Estimated by a model fitted to DFT

crystal & system & functional & migration barrier [eV] \\
\hline
monoclinic HfO₂ & migration of the I(O)–V(O) pair, 1+ charge state & surrogate r²SCAN & 3.2 \\